At the ML-r²SCAN level, LiTiO(VO4) (space group P-1) shows a ratio of bulk to shear moduli (K/G) of 1.76.
At the ML-r²SCAN level, Hf3Ru4Co (space group P4/mmm) shows a ratio of bulk to shear moduli (K/G) of 2.04.
At the ML-r²SCAN+rVV10 level, Be21TcSe14Cl18 (space group P1) shows a ratio of bulk to shear moduli (K/G) of 1.59.
According to ML-r²SCAN, La3IrCo2Sn3 (space group P-62m) has a ratio of bulk to shear moduli (K/G) of 2.16.
According to ML-r²SCAN, Nb5Zn4 (space group P63/mcm) has a ratio of bulk to shear moduli (K/G) of 2.15.
According to ML-r²SCAN, Y3Lu9Au4N8 (space group P63/mmc) has a ratio of bulk to shear moduli (K/G) of 1.91.
According to ML-r²SCAN, Zn9Cu9Pd2 (space group R3m) has a ratio of bulk to shear moduli (K/G) of 3.41.
According to ML-r²SCAN+rVV10, C6H8CdCl2N2 (space group P21/m) has a ratio of bulk to shear moduli (K/G) of 2.80.
According to ML-r²SCAN, Hf4InN3 (space group P63/mmc) has a ratio of bulk to shear moduli (K/G) of 1.55.
At the ML-r²SCAN level, Sr3La3Tl6V7B2 (space group R3) shows a ratio of bulk to shear moduli (K/G) of 1.83.
According to ML-r²SCAN, LaPtBi6 (space group P4/mmm) has a ratio of bulk to shear moduli (K/G) of 5.05.
According to ML-r²SCAN, CuPd5Ag2 (space group I4/mmm) has a ratio of bulk to shear moduli (K/G) of 3.34.
At the ML-r²SCAN level, FeHfZrS5 (space group P4/nmm) shows a ratio of bulk to shear moduli (K/G) of 2.15.
At the ML-r²SCAN level, Li3TaO4 (space group Pmn21) shows a ratio of bulk to shear moduli (K/G) of 2.16.
According to ML-r²SCAN, LiCu5F12 (space group Cmmm) has a ratio of bulk to shear moduli (K/G) of 2.83.
According to ML-r²SCAN, Pt5Ni (space group Cmmm) has a ratio of bulk to shear moduli (K/G) of 3.26.